Predictions of a model fitted to DFT for materials that may not exist (not first-principles results).

| Formula | Space group | Method | Energy of formation [eV/atom] |
|---|---|---|---|
| BeInSbPo | R3m | ML-r2SCAN+rVV10 | -0.1 |
| Sc6Ge2Te | P-31c | ML-r²SCAN | -0.8 |
| lead pyrotantalate (Pb2Ta2O7) | C2 | ML-r²SCAN | -2.5 |
| Cr3Mn12NdBa16O48 | I-4 | ML-r2SCAN+U | -2.6 |
| AlBe3Ni8Si4 | Cmm2 | ML-r²SCAN | -0.5 |
| CuAgBaF6 | P-31c | ML-r²SCAN | -2.4 |
| Ni7Al3Sr6Ba | P3m1 | ML-r²SCAN | -0.2 |
| Rh4AlGeAs2 | P1 | ML-r2SCAN+rVV10 | -0.6 |
| TiCrLaBaO6 | P21 | ML-r2SCAN+U | -3.3 |
| Hf2Ni3Sr2 | Cmce | ML-r²SCAN | -0.2 |
| Cu5AgAl6Si11Bi20Se4 | P1 | ML-HSE06 | 0.0 |
| BaScAs2O8 | C2/m | ML-r²SCAN | -2.2 |
| Ta2Ba3O7 | Cmmm | ML-r2SCAN+rVV10 | -3.1 |
| Sr6ZnHfB6O18 | R-3 | ML-r²SCAN | -3.0 |
| C2H6Sn4O | C2/c | ML-r2SCAN+rVV10 | -0.2 |
| Au6Pd2Sc | C2/m | ML-r²SCAN | -0.4 |